Estimates, from a fitted model

# ML-estimated highest zone-centre phonon frequency [THz]; ML-estimated bulk modulus [gigapascals]; ML-estimated shear modulus μ [GPa]; ML-estimated melting point T_m [kelvins]
CdCr1.95Al0.05O4, 20.2 200 61 2196
silver tellurate, 21.9 80 17.0 982
FeSbSn, 6.59 85 49.1 1062
Tl2FeS4, 12.5 23.5 10.2 804
Sr2Co3NiP4, 11.2 80 45.7 1480
Ba5.95Sr0.05Pr3I19, 3.68 21.8 9.5 1012
K3Bi2Br9, 5.70 13.8 6.8 778
Hf0.05Lu0.95H1.96C0.02, 38.5 85 54 1468
Gd4Pt3O12, 20.1 192 80 2005
Rb3C6RhN6, 64.5 18.7 7.9 603
NiS1.75Se0.25 (Pa-3), 13.9 90 54 1184
yttrium oxyiodide, 15.7 37.8 23.6 1705
TiC0.98O0.02, 17.4 244 194 3323
Gd2Si3O9, 32.6 104 51 1761
CaHf(AsO4)2, 28.7 87 47.4 1617
Ca2ZnP2, 9.72 59 37.9 1596
Ga2PdSe4, 8.78 37.0 20.2 1198
K2Pd0.2Pt0.8O2, 16.9 64 28.9 1216
FCl, 19.3 7.7 4.94 176
Ce2Mn (P6_3/mmc), 6.12 30.5 15.7 838
Ho3Gd3Zn2Te2O15, 22.1 113 51 1720
NaV(GeO3)3, 30.5 69 34.9 1203
Ba2Ce3Nb3Fe4O20, 24.4 134 65 1804
Cs2NaSc0.98Cr0.02Cl6, 9.40 22.1 13.0 1026
IrPdPtF10, 19.5 34.8 16.3 691
PbFeSbSe4, 7.55 28.8 13.0 882
Ta6Cl11, 11.5 29.5 18.4 1051
KCOF, 46.1 18.7 8.8 578
Na2Cu2.94Cd0.06GaO8, 21.2 64 27.8 1019
PrAl3(BiO3)4 (R32), 23.7 105 49.3 1448
CaSiS2, 14.3 45.7 27.1 1393
TmFeSi2, 12.6 132 67 1696